Surrogate-model predictions

- 2H-AlN, phosphorus–arsenic defect pair (P_N–As_N): ML-HSE06 (remark: shallow levels aren't counted) transition level below conduction band (+1/0) 3.8 eV
- monoclinic HfO₂, nitrogen–nitrogen defect pair (Nᵢ–Nᵢ): estimated HSE06 (remark: shallow levels aren't counted) transition level below conduction band (-2/-4) 1.59 eV
- 4H-SiC in P6₃mc, fluorine–chlorine defect pair (F_C–Cl_C): ML-predicted HSE06 (remark: shallow levels aren't counted) transition level below conduction band (+1/0) 0.68 eV
- orthorhombic Si₂N₂O in Cmc2₁, tantalum–gallium defect pair (Ta_Si–Ga_Si): estimated HSE06 (remark: shallow levels aren't counted) transition level below conduction band (-1/-2) 1.19 eV